Learned estimates of DFT results

With ML-r²SCAN with hybrid band edges, we obtain for the GaN/a-Ca0.7Al0.3O1.15 interface (remark: a learned potential made the glass; this method failed a lab check) a conduction-band offset ΔE_c (barrier for electrons) of 1.54 eV.